Estimates, from a fitted model

# ML-estimated band gap [eV]; ML-estimated Young's modulus [GPa]; ML-estimated Debye temperature Θ_D [kelvin]
sodium potassium yttrium sulfide (Na0.9K0.1YS2), 4.0 76 343
potassium scandium selenide (KScSe2) [R-3m], 2.5 68 277
AlEr2Te2BrCl4, 2.7 30 159
CuAlF0.08Cl3.92 [P-42c], 4.3 22 198
Ba3S7Zr, 2.3 52 235
Ge0.94Sn0.06S2, 3.3 35 241
Cs4HgSe3.25Cr0.75HO0.5, 1.6 21 120
copper vanadium oxide (CuVO3), 0.9 90 395
TbV2Sm0.05Bi0.95O8, 2.6 110 354
LiNbTeO6, 3.4 170 496
yttrium beryllium palladium hydride (YBe2PdH7), 1.8 80 434
LaFeP0.05As0.95O, 0.37 110 321
rubidium lead chloride (Rb4PbCl6), 4.3 18 147
sodium barium gadolinium selenide (NaBaGdSe3) [Cmcm], 2.9 55 210
ScAg(WO4)2, 3.3 110 332
InC8IO8 [Pbcn], 3.4 20 223